Machine-learning estimates, not calculations

1. Sc2O3 (space group Ia-3), I interstitial with charge -1, bixbyite: surrogate r2SCAN migration barrier 1.71 eV
2. Si-I, complex of Pd occupying one Si site and a single O interstitial at nearest-neighbour separation: estimated HSE06 energy lowering upon pairing, Pd_Si(0) + O_i(0) → Pd_Si–O_i(0) 0.57 eV
3. zinc-blende SiGe (space group F-43m), nearest-neighbour configuration of the Cr interstitial and As on the Si sublattice, an ordered alloy: ML-HSE06 complex binding energy with E_F at the valence band's top -0.35 eV
4. zinc-blende BN, strontium substituting for boron paired with a V_N vacancy: surrogate HSE06 (remark: shallow levels aren't counted) -1/-2 ionization level above the VBM 5.25 eV
5. BeO (space group P63mc), vacancy-mediated S diffusion, wurtzite, on O's site, paired with a vacancy of O, charge +2: surrogate r2SCAN migration barrier 2.59 eV
6. Y3Al5O12, Ge interstitial [0], garnet: ML-estimated r2SCAN kinetic barrier to long-range diffusion 0.59 eV
7. 4H-carborundum, Hf-for-Si substitution paired with a vanadium-for-Si substitution: ML-estimated hybrid DFT (HSE06) binding energy Eb (positive = bound) for Hf_Si⁰ + vanadium_Si⁰ -> (Hf_Si-vanadium_Si)⁰ 0.25 eV
8. Si2N2O (space group Cmc21), Se_N-Zr_Si complex: ML-estimated HSE06 (remark: shallow levels aren't counted) position of the +1/-1 level above the VBM 4.5 eV